Estimates, from a fitted model

Columns: ML-estimated lattice constant a [angstroms]; ML-estimated formation enthalpy [eV/atom]
hexagonal Ag6MnTe4 (P63mc): 9.65 -0.22
Cs2KMnCl6 (Fm-3m): 9.66 -1.96
BaNi2Ru4S11 (P63/mmc): 8.01 -0.74
Ce2.9La0.1InN0.92 (Pm-3m): 5.161 -0.95
tetragonal BaCu1.01In0.99P2 (I4/mmm): 4.168 -0.69
Ca9Ni4H6Br12O4 (R3m): 5.165 -1.84
cubic CsScGe (F-43m): 5.640 -0.55
Ba4MgRe2O12 (R-3m): 6.45 -2.65